Ca2AuZn3 (Cm) by ML-DFT (r2SCAN) → room-temperature resistivity 23.5 μΩ·cm
WGe2 on Ge(110) by ML-DFT (r2SCAN) → interface energy per unit area 1.15 J m-2
Be1 O12 W6 (P1) by ML-DFT (r2SCAN) → modulus of rigidity 85 GPa
1L SnS2 contacted by In(001) by ML-r2SCAN+rVV10 with HSE06 band edges (remark: this method failed a lab check) → Schottky barrier height for electrons 0.20 eV
crystalline MoHf/ZrO2 by ML-DFT (r2SCAN) (remark: a learned potential made the glass; this method failed a lab check) → effective metal work function 3.61 eV
La4SeO5 (C2/c), (110) surface, from the bulk band edges by ML-hybrid DFT (HSE06) → ionization energy 4.61 eV
Fe1 Hg2 Ni6 (C2/m) by ML-hybrid DFT (HSE06) → predicted band gap 0.00 eV
Bi (R-3m), dilute W solute by ML-r2SCAN+rVV10 → solution energy relative to the elemental solute 3.96 eV
O6 Sn1 Te2 (Cmmm), neutral vacant Te site, Te-rich growth conditions by ML-DFT (r2SCAN) → ΔEf 5.73 eV
Ge12H8Br2S (R3) by ML-r2SCAN+rVV10 → effective mass of electrons 0.51 mₑ
Ca1 Na2 O4 Si1 (I-4) by ML-hybrid DFT (HSE06) → predicted band gap 5.52 eV
Ag1 Al2 Cl8 Na1 (Pm) by an ML model of an optimally tuned hybrid with spin-orbit coupling → predicted band gap 7.57 eV
Pd7Se4(110) (P21212)/LaBO3(101) (Pnma) by ML-r2SCAN+rVV10 with HSE06 band edges (remark: this method failed a lab check) → Schottky barrier height for electrons 3.77 eV
O10 Se3 Ta2(110) surface (C2/c), from the bulk band edges by ML-hybrid DFT (HSE06) → ionization energy 8.02 eV
MnPt2O6 (Pnnm) by ML-r2SCAN+U → formation energy -1.07 eV/atom
Sb(0001) on top of RuO2(100) by ML-r2SCAN+rVV10 (remark: this method failed a lab check) → work of interfacial separation per unit area 0.81 J m-2